Neither calculated nor measured, every value below is a machine-learned model's estimate of what the named method would find. Some random noise has been added.

We report the surrogate HSE06 trapping energy (energy released when the neutral cluster binds one more neutral interstitial) for a cluster of three Mg substituted next to a vacancy in Si after capturing one C atom in an interstitial position as 2.57 eV.
For an interstitial O atom as a nearest neighbour of Ru on the Ge sublattice in SiGe (remark: all defects neutral), we find the surrogate HSE06 pair binding energy to be 0.4 eV.
Surrogate HSE06 | O at an interstitial site in the first coordination shell of substitutional Ag on the Zn site in zinc-blende ZnTe (remark: all defects neutral) | binding energy | 0.4 eV
For reference, the surrogate HSE06 attachment energy (one extra neutral interstitial joining a neutral cluster, positive if bound) for silicon containing an interstitial Fe atom attached to the vacancy-centred Be2V cluster is 2.4 eV.
For the cluster binding energy (isolated neutral vacancy and dopants minus the neutral cluster) for the vacancy-dopant cluster SbMg2V in germanium, the surrogate HSE06 value is 4.6 eV.
Next is a single Pd interstitial immediately neighbouring a single Cd atom replacing C in diamond, where surrogate HSE06 puts the neutral complex binding energy at 3.8 eV.
For an interface between Pt2Si and SiGe(110) containing an extra S atom between lattice sites (remark: an idealized interface), the segregation energy (final minus initial energy as the dopant leaves the semiconductor interior for the best interface site) at the surrogate r2SCAN level of theory is about -1.5 eV.
The short answer is that the surrogate r2SCAN+rVV10 work of separation for NiAl(110) on molybdenum disilicide-type WSi2(001) with 13.4 atoms of S per square nanometre trapped beneath the film (remark: this method has passed no lab check, and failed one on pairs that react) is about 2.44 J/m2.
Within the surrogate HSE06 approximation, the complex binding energy (sum of the two neutral formation energies minus that of the neutral pair) for the nearest-neighbour pair of the Ca_Mo substitutional defect and substitutional Si on the Mo site in MoS2 (P63/mmc) takes the value about 0.8 eV.
Question: For a defect pair in polar orthorhombic HfO2 with the Be_Hf substitutional defect next to C occupying one O site, what is the pair stabilization energy (energy saved by combining two neutral defects into a neutral complex) in surrogate HSE06? Answer: about 2.98 eV.
